Values estimated by a neural network for materials that may not exist (not calculations):

amorphous Zr52Mg34P14 oxide; ML-r2SCAN (remark: a learned potential made the glass); static relative permittivity 15.9
amorphous La<sub>2</sub>O<sub>3</sub>-Ta<sub>2</sub>O<sub>5</sub>-Al<sub>2</sub>O<sub>3</sub>-TiO<sub>2</sub> (22.9 mol% Ta<sub>2</sub>O<sub>5</sub>, 16.5 mol% TiO<sub>2</sub> and 11.9 mol% Al<sub>2</sub>O<sub>3</sub>, balance La<sub>2</sub>O<sub>3</sub>); ML-r2SCAN (remark: a learned potential made the glass); static relative permittivity 21.3
amorphous Sb37Ge18Te17Se28; ML-r2SCAN (remark: a learned potential made the glass); static relative permittivity 32.4
amorphous In<sub>2</sub>O<sub>3</sub>-ZnO-Bi<sub>2</sub>O<sub>3</sub> (27.1 mol% In<sub>2</sub>O<sub>3</sub> and 23.3 mol% Bi<sub>2</sub>O<sub>3</sub>, balance ZnO); ML-r2SCAN (remark: a learned potential made the glass); static relative permittivity 19.0
amorphous Ti<sub>0.75</sub>Zr<sub>0.25</sub>O<sub>1.29</sub>N<sub>0.48</sub>; ML-r2SCAN (remark: a learned potential made the glass); static relative permittivity 33.1
amorphous Te52Si17Ta17Al14 oxide; ML-r2SCAN (remark: a learned potential made the glass); static relative permittivity 13.9
amorphous SiO<sub>2</sub>/La<sub>2</sub>O<sub>3</sub>-doped Nb<sub>2</sub>O<sub>5</sub> (7.7 mol% SiO<sub>2</sub> and 2.9 mol% La<sub>2</sub>O<sub>3</sub>); ML-r2SCAN (remark: a learned potential made the glass); static relative permittivity 22.9
amorphous Te<sub>51</sub>S<sub>35</sub>Ge<sub>14</sub>; ML-r2SCAN (remark: a learned potential made the glass); static relative permittivity 18.6